Values estimated by a neural network for real and hypothetical materials (not first-principles results)

crystal	space group	theory	shear elastic modulus [GPa]
NaPbIrI6	P312	ML-DFT-r2SCAN	5.8